{"formula": "OsP2(101)/SrZnO2(001) interface", "xc": "ML-r2SCAN+rVV10 with HSE06 band edges", "Ev(OsP2) - Ev(SrZnO2) [eV]": 2.47}
{"formula": "Sb4Se4", "sg": "No. 217", "case": "H interstitial (H(i))", "xc": "an ML model of the study of a defect (r2SCAN+rVV10, against HSE06's band edges)", "remark": "further charges may be stable", "E_f(defect) at EF = (EV + EC)/2 for the most favorable chemical potentials [eV]": 1.26}
{"formula": "β-Ga1.25Al0.75O3/β-In0.25Al0.75GaO3 heterostructure on a (001) β-Al1.5In0.5O3 substrate", "xc": "an ML model of a dielectric-dependent hybrid+SOC", "remark": "this method failed a lab check", "Ec(β-Al0.75In0.25GaO3) - Ec(β-Al0.75Ga1.25O3) [eV]": -0.20}
{"formula": "Sc2SnC MAX phase", "case": "(10-11) facet", "xc": "ML-r²SCAN", "vacuum work function [eV]": 3.56}
{"formula": "Ta2Ni on In2AsP(001)", "xc": "ML-r²SCAN", "γ_int [J m-2]": 0.30}
{"formula": "SrMg2Ge2", "sg": "No. 139", "case": "neutral vacant Sr site (Va(Sr)), in the strontium-rich limit", "xc": "ML-r²SCAN", "formation energy E_f [eV]": 2.47}
{"formula": "Ba6V4O13", "sg": "No. 12", "xc": "ML-r2SCAN+U", "average electron effective mass [m0]": 3.8}
{"formula": "Np2H2TeS", "sg": "No. 164", "xc": "ML-HSE06", "predicted energy gap [eV]": 1.37}
{"formula": "Hf2Ti11Be12Si14", "sg": "No. 66", "xc": "ML-r²SCAN", "bulk resistivity at room temperature [μΩ·cm]": 27.9}
{"formula": "MgTe0.3125Se0.6875/ZnTe heterostructure on a (001) InP substrate", "xc": "ML-HSE06+SOC", "remark": "this method failed a lab check", "Ev(MgSe0.6875Te0.3125) - Ev(ZnTe) [eV]": -1.12}
{"formula": "Hg2Cd2ZnTe5", "sg": "No. 119", "case": "vacant Cd site (Va(Cd)), in the growth environment that most promotes this defect", "xc": "ML-r2SCAN+rVV10 with HSE06 band edges", "remark": "further charges may be stable", "midgap formation energy [eV]": 0.87}
{"formula": "Mg3ZrCu2AgRh6", "sg": "No. 225", "case": "(331) facet", "xc": "ML-r²SCAN", "vacuum work function [eV]": 4.25}